compound, symmetry, theory, shear modulus μ [GPa]
HfZr5Sc2Ta10C12, "C2, #5", ML-r2SCAN+rVV10, 141